Estimates, from a fitted model

Columns: ML-estimated heat of formation [eV/atom]; ML-estimated bulk modulus [GPa]
Ba3Na24ZnCd2Se18 | -1.3, 29.4
EuI3 (P63/m) | -1.5, 17.5
PNSe | -0.18, 28.2
Ga2Nb6Ca3Sr2S23 | -1.4, 48.0
Cd3Na3PCl6 | -1.4, 27.6
SrK2O2 | -2.0, 46.6
Tb2BaTeO5 (I4/mcm, tetragonal) | -3.0, 105
Ru0.94Nb0.06S1.95 (Pa-3, cubic) | -0.71, 187
AlTaCl5 | -1.5, 15.8
CdO2 | -0.8, 131
Co2Mg20Sm | -0.04, 44.8
Sn3Li | -0.22, 41.9
Ge3BrF5 | -1.9, 17.2
TlIBr2 (R-3m, rhombohedral) | -0.54, 13.2
W2PbNa8O12 | -2.0, 61
Na2MgF4 | -3.4, 58
RePt | -0.17, 333
SrFeGe2O6 | -2.2, 103
Mn2Ti3S10 | -1.2, 43.7
NPd | 0.27, 183
LaSb3 | -0.75, 51
ZnB2O4 (I-42d, tetragonal) | -2.5, 200
AgSn4 (Aea2) | -0.02, 56
SrCa2O3 | -3.2, 105